The ML-estimated shear modulus of Gd2SrAl2S7 is 30.1 GPa.
Ni0.75Pd0.25S0.92? ML-estimated bulk modulus is 117 GPa.
<!-- EuB3Pt ML-estimated linear thermal expansion coefficient: 9.5 ×10⁻⁶ K⁻¹ -->
- Nb2S5: ML-estimated ionization energy IE ~ 4.7 electron volts